At the ML-r2SCAN+rVV10 with HSE06 band edges level, In(101) bonded to Cu2O(111) shows a barrier height Φ_Bn of 0.9 eV.

At the ML-r2SCAN+rVV10 with HSE06 band edges level, Ni(111) bonded to Nb2O5(100) shows a barrier height Φ_Bn of 0.5 eV.

According to ML-r2SCAN+rVV10 with HSE06 band edges, Au(001) bonded to Hf-terminated SrHfO3(101) has a barrier height Φ_Bn of 3.1 eV.

At the ML-r2SCAN+rVV10 with HSE06 band edges level, Au(111) on LaScO3(010) (orthorhombic perovskite structure) shows a barrier height Φ_Bn of 4.0 eV.

At the ML-r2SCAN+rVV10 with HSE06 band edges level, Cd(0001) on LaAlO3(10−14) (rhombohedral perovskite structure) shows a barrier height Φ_Bn of 1.3 eV.

At the ML-r2SCAN+rVV10 with HSE06 band edges level, Sr(111) on BeAl2O4(101) (olivine structure) shows a barrier height Φ_Bn of 3.3 eV.

At the ML-r2SCAN+rVV10 with HSE06 band edges level, Tl(0001) bonded to KCl(110) shows a barrier height Φ_Bn of 2.5 eV.

According to ML-r2SCAN+rVV10 with HSE06 band edges, Cr(110) bonded to Li2O(110) has a barrier height Φ_Bn of 2.8 eV.